Approximate values from a learned model for known or invented materials (not calculations).

[ML-HSE06] PbLa3V6O24 [P1]: energy of formation = -2.38 eV/atom
[ML-r2SCAN+rVV10] glassy Ge0.23Sb0.27Te0.23Se0.27 (remark: a learned potential made the glass): formation energy = -0.04 eV/atom
[ML-r2SCAN+rVV10 with HSE06 band edges] NiAl(110) on Y2Si2O7(110) (thortveitite structure): electron barrier = 2.29 eV
[ML-r2SCAN+rVV10] Si2N2O(100) covered by Ni3Ge(110), fit 3 (remark: this method failed a lab check): work of separation = 2.85 J/m²
[ML-r2SCAN] orthorhombic strontium magnesium carbide (SrMgC) [Pnma] (remark: without LO-TO splitting): top optical phonon = 555 cm-1
[ML-r2SCAN] triclinic K2Li3ZrSbO7 [P-1]: hole mass = 4.6 m_e
[ML-r2SCAN+rVV10] triclinic C20H16Cl6N4O4 [P-1]: energy of formation = -0.21 eV/atom
[ML-r2SCAN+rVV10] glassy Hf0.62W0.2Zr0.18O2.2 (remark: a learned potential made the glass): Young's modulus = 110 GPa
[ML-HSE06] trigonal strontium magnesium cadmium arsenide (Sr7Mg5Cd12As16) [P-3m1], (10-11) slab, from the bulk band edges: ionization energy = 3.93 eV
[ML-r2SCAN] amorphous Si79Co17P4 (remark: a learned potential made the glass; the modulus is about 15% above a fully relaxed glass's): Young's modulus = 116 GPa
[ML-r2SCAN] K2BaNd2Al2Bi2O11 [C2/m]: electronic permittivity = 3.96
[ML-r2SCAN] hexagonal Ca-Pd-Pt compound CaPd2Pt3 [P6/mmm]: phonon-limited resistivity at 300 K = 18.7 μΩ cm
[ML-DD-RSH-CAM] cubic sodium calcium chloride (Na6CaCl8) [Fm-3m], sulfur dopant on a chlorine site (remark: further charges may be stable): transition level above valence band (0/-1) = 4.64 eV
[ML-r2SCAN] rhombohedral La-Ni-Al compound La3Ni7Al2 [R-3m]: bulk modulus = 109 GPa
[ML-HSE06 + SOC] interface of GaAs with ZnSe0.625S0.375 (substrate: GaAs(110)) (remark: this method failed a lab check): hole barrier from the first layer into the second = 1.09 eV
[ML-r2SCAN] cubic Ag4(SO4)W [P2_13]: shear modulus = 11.3 GPa
[an ML model of a dielectric-dependent hybrid + SOC] interface of Ba0.5Pb0.5Hf0.25Ti0.75O3 with Pb0.5Sr0.5SnO3 (substrate: LaAl0.75Sc0.25O3(001)) (remark: this method failed a lab check): hole barrier from the first layer into the second = 0.24 eV
[ML-r2SCAN with HSE06 band edges] hexagonal barium aluminum oxide (BaAl2O4) [P6_3], lithium interstitial defect, growth conditions most conducive to defect formation (remark: further charges may be stable): formation energy with Fermi level in mid gap = -1.04 eV
[ML-RPBE] monoclinic Pd-Co compound Pd3Co7(010) slab [C2/m]: adsorption energy of N by RPBE = 0.06 eV
[ML-r2SCAN] CdTi on an amorphous ZrO2 substrate (remark: a learned potential made the glass): unrelaxed work of separation = 2.34 J/m²
[ML-r2SCAN+rVV10, averaged at 300 K] rhombohedral (H3O)HgF3 [R3c]: mean hole mass = 3.2 mₑ
[ML-r2SCAN+rVV10 with HSE06 band edges] Ti(10-11) contact on Ta3I7(001) (remark: this method failed a lab check): electron barrier = 0.54 eV
[ML-r2SCAN] Zr3In on ZnO(0001): interface energy = -5.74 J/m²
[ML-HSE06] orthorhombic BaGa2GeTe5(010) slab [Ima2], from the bulk band edges: ionization energy = 5.24 eV